| Crystal | Space group | Theory | Remark | Predicted aV (lowest direct gap) [eV] |
|---|---|---|---|---|
| Na2Ca3B2F14 | I213 | ML-r2SCAN | - | -4.7 |
| SrAc2S4 | Pnma | ML-r2SCAN | - | 2.9 |
| HfMg2TiZn2O8 | Pc | ML-r2SCAN+U | - | -0.3 |
| CsAl3(TeO3)2Cl6 | P63mc | ML-r2SCAN | - | 0.4 |
| Ra2MnTaO6 | C2/m | ML-r2SCAN+U | - | 3.6 |
| AgMg2AlS4 | I-42m | ML-r2SCAN | - | -4.3 |
| La3Ti2TaO11 | Pmc21 | ML-r2SCAN | - | 0.1 |
| AgCuVO4 | I-4 | ML-r2SCAN | - | 0.6 |
| CaScAgSe3 | P21/m | ML-r2SCAN+rVV10 | - | 1.4 |
| Fr3GeCl7 | P4/mbm | ML-r2SCAN | - | 0.0 |
| RbLi(NO3)2 | R-3 | ML-r2SCAN | - | -0.1 |
| ZnTe2O6F2 | P-3 | ML-r2SCAN+rVV10 | - | -0.2 |
| Tl2Tb2(C2O4)F6 | C2/c | ML-r2SCAN | 4f levels left out | 1.4 |
| Cd2Ge2AsP3 | P63/mmc | ML-r2SCAN | - | -5.7 |
| Mn2TcSeO6 | Cc | ML-r2SCAN | - | 1.5 |
| LaAsS4 | P21/m | ML-r2SCAN+rVV10 | - | 2.3 |
| Ge2O5 | P-1 | ML-r2SCAN+rVV10 | - | -1.1 |
| Fe2MgSiSe2S2 | C2 | ML-r2SCAN | - | 1.1 |
| Sr2Sn3O8 | C2/m | ML-r2SCAN | - | -5.6 |
| CaCo2Cu3F14 | R-3 | ML-r2SCAN+U | - | 0.6 |
| Mg4BeZn3Se6S2 | P-1 | ML-r2SCAN | - | -4.1 |
| Cr2PdOF8 | I41/amd | ML-r2SCAN+U+rVV10 | - | 0.0 |
| full-Heusler Ru2TiGe | - | ML-r2SCAN | - | -0.8 |
| Li2B4O7 | I41cd | ML-r2SCAN | - | -4.5 |
| Na2SeS4 | Pnma | ML-r2SCAN+rVV10 | - | 0.6 |
| SmAsTe | Pnma | ML-r2SCAN | 4f levels left out | -0.5 |
| Zn2ScNbO6 | R3 | ML-r2SCAN+U | - | -0.5 |
| NH4ZrSnF7 | Pmna | ML-r2SCAN | - | 3.3 |
| Fe3CoSe3OF24 | P-1 | ML-r2SCAN+U+rVV10 | - | 0.3 |
| Zn2Al3Sb3Te2 | C2 | ML-r2SCAN | - | -1.1 |
| Hf2SiSnS8 | C2/c | ML-r2SCAN+rVV10 | - | 1.4 |